All results below come from a machine-learned surrogate that estimates what the named method would give; none is a calculation or measurement. Some random noise has been added.

Using surrogate HSE06, we find that the binding energy (positive if they attract) (between neutral defects) for a pair made of interstitial Fe and interstitial B (Fe_i–B_i) in zincblende GeSi (chemically ordered alloy) is about 2.4 eV.
In the surrogate HSE06 description of the vacancy-dopant cluster Te2AlV in Si (elemental silicon), the total complex binding energy (summed formation energies of the neutral constituents minus that of the neutral cluster) is 7.19 eV.
The surrogate r2SCAN result for the interfacial segregation energy (energy at the preferred interface site, taking the semiconductor interior as zero) of an interface between Be$_5$Au and Si(001) containing C substituting for Si (remark: an idealized interface) is -0.2 eV.
Method: surrogate HSE06; property: interstitial trapping energy; structure: the defect in diamond-cubic germanium made by adding one O atom in an interstitial position to a vacant site bordered by one Mg in substitutional positions (remark: all defects neutral); value: 2.1 eV.
The surrogate HSE06 prediction for the binding energy (positive if they attract) (between neutral defects) of Ag on Ge's site next to interstitial Hf in zinc-blende SiGe (F-43m, an ordered alloy) is 2.36 eV.
